Properties predicted by machine learning for possibly hypothetical materials (not simulated directly).

Cu<sub>2</sub>Rh<sub>3</sub>Hf<sub>3</sub>Sc<sub>2</sub>Si<sub>2</sub>Sb<sub>3</sub> [Imm2, no. 44], (110) surface plane | ML-r2SCAN | surface energy γ: 1.66 J/m²